Estimates for ideal, clean interfaces

ML-estimated r2SCAN+rVV10 predicts that ScAl3(100) on a TiSb2(110) substrate has a work of separation of 1.89 J m-2.